However they are worded, all statements below give machine-learned estimates of the named method's results, not calculations or measurements. Some random noise has been added.

The entry for an interface between CoSi2 and Ge(110) containing a single chlorine interstitial (remark: an idealized interface) records the ML-predicted DFT-r2SCAN energy of segregation (dopant at the optimal interface site minus dopant in the semiconductor) as -2.1 eV.
If ML-predicted DFT-HSE06 is used for Ba_Si-Ni_Si in diamond cubic Si (Fd-3m), the resulting association energy (neutral pair from neutral constituents, > 0 is attractive) is about 1.5 eV.
According to ML-predicted DFT-r2SCAN, the interfacial work of separation for fluorite-type CaF2(111) coated with Cr(110), with 5.9e14 atoms/cm² of silicon at the boundary (remark: not checked against measurements) equals 0.2 J/m².
In the case of a layer of Al(111) on a substrate of B-terminated aluminium diboride-type TaB2(0001) with magnesium at 0.78 monolayer coverage sandwiched between them (remark: this method has passed no lab check, and failed one on pairs that react), the work of separation (relaxed, with the impurity staying on whichever surface gives the lower energy) from ML-predicted r2SCAN+rVV10 is 2.4 J/m².
The ML-predicted DFT-r2SCAN data give the relaxed interfacial work of separation for the Cd(0001)/ZrO2(111) (baddeleyite type) junction incorporating 12.1 atoms of boron per square nanometre (remark: not checked against measurements) as 0.63 J/m².
